Machine-learning estimates, not calculations

Q: What does ML-predicted r2SCAN+rVV10 give for a cubic GaAs(110)/γ-Mg2GeO4(110) junction?
A: The work of separation is 1.8 J/m².

Task: estimate the ML-predicted r2SCAN+rVV10 result for a 413 MAX phase AlTi4N3(0001)/trigonal BaMg2Sb2(0001) junction (remark: this method failed a lab check: work of separation).
Answer: work of separation 2.2 J/m²

Task: estimate the ML-predicted r2SCAN+rVV10 result for a bcc Cs(100)/tetragonal Ba2CaWO6(001) junction (remark: this method failed a lab check: work of separation).
Answer: work of separation 0.7 J/m²

Task: estimate the ML-predicted r2SCAN+rVV10 result for B-terminated HfB2(0001) (aluminium diboride type) covered by Ga(010) (remark: this method has passed no lab check, and failed one on pairs that react).
Answer: work of separation 3 J/m²

Q: What does ML-predicted r2SCAN+rVV10 give for a cubic SrMg(110)/tetragonal WSi2(001) junction?
A: The work of separation is 2.4 J/m².

Task: estimate the ML-predicted r2SCAN+rVV10 result for a hcp Er(0001)/half-Heusler HoNiSb(110) junction (remark: this method failed a lab check: work of separation).
Answer: work of separation 2.5 J/m²

Task: estimate the ML-predicted r2SCAN+rVV10 result for a cubic CoSi2(111)/cubic TaC(100) junction.
Answer: work of separation 2.3 J/m²

Task: estimate the ML-predicted r2SCAN+rVV10 result for Pnma Ir2Si(001) on P21/c NdPO4(010) (remark: this method failed a lab check: work of separation).
Answer: work of separation 0.8 J/m²

Task: estimate the ML-predicted r2SCAN+rVV10 result for a cubic TmAu(110)/cubic ScSe(100) junction.
Answer: work of separation 1.3 J/m²

Task: estimate the ML-predicted r2SCAN+rVV10 result for Pbcn W2C(010) on R-3c InBO3(10-11) (remark: this method failed a lab check: work of separation).
Answer: work of separation 2.5 J/m²

Task: estimate the ML-predicted r2SCAN+rVV10 result for a cubic ScNiBi(110)/cation-ordered rock-salt Li3NbO4(110) junction.
Answer: work of separation 0.8 J/m²

Task: estimate the ML-predicted r2SCAN+rVV10 result for Pm-3m MgAg(100) on R-3m LiCoO2(10-14) (remark: this method failed a lab check: work of separation).
Answer: work of separation 2 J/m²

Q: What does ML-predicted r2SCAN+rVV10 give for a face-centered cubic Pd(111)/hexagonal WC(11-20) junction?
A: The work of separation is 4.5 J/m².

Task: estimate the ML-predicted r2SCAN+rVV10 result for P63/mmc Ru(10-10) on Pnma Sr2Si(001) (remark: this method failed a lab check: work of separation).
Answer: work of separation 2.8 J/m²

Q: What does ML-predicted r2SCAN+rVV10 give for an orthorhombic Rh2O3(010)/tetragonal ZnGa2S4(100) junction?
A: The work of separation is 1.2 J/m².

Q: What does ML-predicted r2SCAN+rVV10 give for W5Si3(101) (W5Si3 type) covered by Os(0001) (remark: this method has passed no lab check, and failed one on pairs that react)?
A: The work of separation is 5.4 J/m².

Q: What does ML-predicted r2SCAN+rVV10 give for Y(0001) on Co-ended CoSi(111) (FeSi structure) (remark: this method has passed no lab check, and failed one on pairs that react)?
A: The work of separation is 3.6 J/m².

Task: estimate the ML-predicted r2SCAN+rVV10 result for a hexagonal NiSb(10-11)/monoclinic Pd7Se2(001) junction.
Answer: work of separation 2.6 J/m²

Q: What does ML-predicted r2SCAN+rVV10 give for a L12 TmIn3(100)/trigonal TiSe2(0001) junction?
A: The work of separation is 1.3 J/m².

Task: estimate the ML-predicted r2SCAN+rVV10 result for a β-DyH2(111)/hexagonal Ti3Se4(10-10) junction.
Answer: work of separation 1.5 J/m²

Q: What does ML-predicted r2SCAN+rVV10 give for P6/mmm NbAu2(11-20) on R-3m NaRhO2(0001) (remark: this method failed a lab check: work of separation)?
A: The work of separation is 1.1 J/m².

Task: estimate the ML-predicted r2SCAN+rVV10 result for a body-centered cubic Li(100)/hexagonal Y5Ge3(10-10) junction.
Answer: work of separation 1.5 J/m²

Q: What does ML-predicted r2SCAN+rVV10 give for a hexagonal Zr5Al3C(10-10)/cubic KZnF3(110) junction (remark: this method failed a lab check: work of separation)?
A: The work of separation is 1.7 J/m².

Q: What does ML-predicted r2SCAN+rVV10 give for Cmcm NaAlF4(010) on F-43m HfPdSn(110)?
A: The work of separation is 0.5 J/m².